Machine-learning estimates, not calculations

compound  method  remark  result
Au(100) (Fm-3m)/Na(100) (Im-3m)  ML-estimated r2SCAN+rVV10  -  separation work 1.7 J m-2
Ag(111) on Pd2Si(0001) (Fe2P structure)  ML-estimated r2SCAN+rVV10  this method has passed no lab check, and failed one on pairs that react  ideal work of separation (W_sep) 2.3 J m-2
LaNi2(100) (Fd-3m)/BaGeF6(01-12) (R-3m)  ML-estimated r2SCAN+rVV10  this method failed a lab check: work of separation  separation work 1 J m-2
Pm-3m CuAu3(111) on R-3m BaTiF6(01-12)  ML-estimated r2SCAN+rVV10  this method failed a lab check: work of separation  separation work 0.4 J m-2
CuAlSe2(110) (I-42d)/NaInS2(10-14) (R-3m)  ML-estimated r2SCAN+rVV10  -  separation work 0.6 J m-2
I4/mmm Gd2BiO2(101) on Fm-3m Co2FeSi(111)  ML-estimated r2SCAN+rVV10  -  separation work 2.2 J m-2
C2/m Nb2Se(001) on Pm-3m VTc(100)  ML-estimated r2SCAN+rVV10  -  separation work 2.9 J m-2
P63/mmc Ti2GaC(0001) on Pm-3m Ti3AlN(110)  ML-estimated r2SCAN+rVV10  -  separation work 3.8 J m-2
LuRh2(111) (Fd-3m)/ZnSiO3(100) (C2/c)  ML-estimated r2SCAN+rVV10  this method failed a lab check: work of separation  separation work 3.6 J m-2
Ag(100) (Fm-3m)/KHoS2(0001) (R-3m)  ML-estimated r2SCAN+rVV10  this method failed a lab check: work of separation  separation work 0.3 J m-2
ZrTe(11-20) (P-6m2)/W2B(001) (I4/mcm)  ML-estimated r2SCAN+rVV10  -  separation work 2.7 J m-2
PdTe(0001) (P6_3/mmc)/TaN(10-10) (P-62m)  ML-estimated r2SCAN+rVV10  -  separation work 2.9 J m-2